Surrogate-model predictions

ML-r²SCAN+rVV10 gives the orthorhombic Mo2C(010)/orthorhombic CuSe2(001) interface an ideal work of separation (W_sep) of 2.89 J m-2. ML-r²SCAN+rVV10 gives the cubic HfMo2(110)/cubic C(110) interface (remark: this method failed a lab check: work of separation) an ideal work of separation (W_sep) of 5.15 J m-2. ML-r²SCAN+rVV10 gives the orthorhombic NiSi(001)/cubic Nb3Au(100) interface an ideal work of separation (W_sep) of 4.21 J m-2. ML-r²SCAN+rVV10 gives the cubic ZrB12(111)/cubic ScS(100) interface an ideal work of separation (W_sep) of 3.09 J m-2. ML-r²SCAN+rVV10 predicts that a Co(0001)/SnO2-terminated BaSnO3(001) stack (remark: this method failed a lab check: a work of adhesion's change between two substrates) has a separation work of 1.96 J m-2. ML-r²SCAN+rVV10 gives P-6m2 NbN(10-10) on Fm-3m LaSe(100) an ideal work of separation (W_sep) of 2.1 J m-2. ML-r²SCAN+rVV10 predicts that the tetragonal Zr2Si(001)/hexagonal CrSi2(10-10) interface (remark: this method failed a lab check: work of separation) has an ideal work of separation (W_sep) of 4.25 J m-2. ML-r²SCAN+rVV10 gives the hexagonal Zr(10-11)/tetragonal NbGa3(001) interface an ideal work of separation (W_sep) of 3.46 J m-2. ML-r²SCAN+rVV10 predicts that the cubic Pd13Te3(100)/tetragonal Ba2ZrO4(001) interface (remark: this method failed a lab check: work of separation) has an ideal work of separation (W_sep) of 1.11 J m-2. ML-r²SCAN+rVV10 gives the tetragonal Mn2Au(001)/cubic LaZn(100) interface an ideal work of separation (W_sep) of 2.7 J m-2. ML-r²SCAN+rVV10 predicts that the cubic PdAs2(111)/cubic Ni(111) interface has an ideal work of separation (W_sep) of 3.16 J m-2. ML-r²SCAN+rVV10 gives the hexagonal LaCu2(10-11)/orthorhombic Bi2TeO5(100) interface (remark: this method failed a lab check: work of separation) an ideal work of separation (W_sep) of 1.23 J m-2.